None of the values below was calculated or measured; each is a machine-learned estimate of what the named method would yield. Some random noise has been added.

Q: What is the ML-HSE06 binding energy (energy released when two neutral defects form a neutral pair) for the first-neighbour pair formed by the Co_i defect and a substitutional Ru atom in silicon? A: about 1.8 eV.
Using ML-HSE06, we find that the defect-defect binding energy for the nearest-neighbour configuration of substitutional Mn and interstitial vanadium in germanium (remark: all defects neutral) is 2.7 eV.
Question: For a complex of the Al_Si substitutional defect and the Ni_i defect at nearest-neighbour separation in silicon, what is the binding energy (drop in energy from two distant neutral defects to one neutral pair) in ML-HSE06? Answer: 1.73 eV.
The defect-pair binding energy for vanadium at an interstitial site next to the Cu_i defect in SiGe (F-43m) (remark: all defects neutral), according to ML-HSE06, is about 0.9 eV.
